Rough figures, taken from calculations and perturbed at random.

When a-ZnO₀.₇₃N₀.₁₈ deposited on 4H-SiC (remark: a learned potential made the glass; this method failed a lab check: barrier for electrons) is treated with approximate r2SCAN with hybrid band edges, the CBO (barrier for electrons) is about -2.5 eV.
Note that the approximate r2SCAN+rVV10 with HSE06 band edges electron injection barrier for the face-centered cubic Pt(111)/orthorhombic AlInN₂(010) [wurtzite (10-10)] contact (remark: this method failed a lab check: a barrier's change between two metals on one substrate) is 1.05 eV.
The predicted electron injection barrier for the Ni₂Si/Si(111) interface, with Ge segregated at the interface (remark: this method failed its lab check), using approximate r2SCAN with HSE06 band edges, is about 0.3 eV.
Our approximate r2SCAN+rVV10 with HSE06 band edges estimate of the electron injection barrier for the trigonal Sb₂Te(0001)/orthorhombic Ag₅SbS₄(110) contact (remark: this method failed a lab check: a barrier's change between two metals on one substrate) is -0.52 eV.
